Surrogate-model predictions

According to estimated r²SCAN+rVV10, Pm-3m HoRh(110) on Fd-3m CoAl2O4(110) (remark: this method failed a lab check: work of separation) has an interfacial work of separation of 2.56 J/m².
At the estimated r²SCAN+rVV10 level, Ca (111) on top of ThO2 (110) (remark: this method failed a lab check: a work of adhesion's change between two substrates) shows an interfacial work of separation of 1.04 J/m².